| Crystal | Theory | Areal energy density of the interface [J m-2] |
|---|---|---|
| LaZn on a N-terminated diamond(001) substrate | ML-DFT (r2SCAN) | 1.2 |
| ScAu on an AlN(000-1) substrate | ML-DFT (r2SCAN) | 1.4 |
| Au3Cu on an AlSb(001) substrate | ML-DFT (r2SCAN) | 0.1 |
| Mn5Si3 on an AlN(10-10) substrate | ML-DFT (r2SCAN) | 3.6 |
| ZrN on a Si(001) substrate, with Bi segregation | ML-DFT (r2SCAN) | 1.7 |
| Ga on CdZnTe2(001) | ML-DFT (r2SCAN) | 0.4 |
| PdSn on an AlP(110) substrate | ML-DFT (r2SCAN) | 1.0 |
| NiAs2 on a 4H-SiC(000-1) substrate | ML-DFT (r2SCAN) | 1.7 |
| NiB on ZnSe(001) | ML-DFT (r2SCAN) | 1.3 |
| Pt3Si on Ge(110) | ML-DFT (r2SCAN) | 0.0 |
| NiB on an AlGaSb2(001) substrate | ML-DFT (r2SCAN) | 0.6 |
| RhO2 on a ZnO(000-1) substrate | ML-DFT (r2SCAN) | 1.5 |
| Zr2Ga on an AlSb(110) substrate | ML-DFT (r2SCAN) | 0.4 |
| Ni4B3 on AlGaN2(000-1) | ML-DFT (r2SCAN) | 1.9 |
| Er3Si5 on a GaN(10-10) substrate | ML-DFT (r2SCAN) | 0.1 |
| ZrNi on In2AsP(001) | ML-DFT (r2SCAN) | -0.5 |
| ZrN on a Ge(110) substrate | ML-DFT (r2SCAN) | 1.6 |
| CoGa3 on a CdTe(001) substrate | ML-DFT (r2SCAN) | 0.7 |
| Ni4B3 on AlSb(110) | ML-DFT (r2SCAN) | 0.8 |
| Nb3Rh on a SiGe(001) substrate | ML-DFT (r2SCAN) | 0.2 |
| ScAs on a F-terminated diamond(111) substrate | ML-DFT (r2SCAN) | -4.8 |
| Hf2Pd on diamond(111) | ML-DFT (r2SCAN) | 2.4 |
| NiSi on a H-terminated diamond(001) substrate | ML-DFT (r2SCAN) | 2.0 |
| V5Si3 on a Cd2SeTe(110) substrate | ML-DFT (r2SCAN) | 1.5 |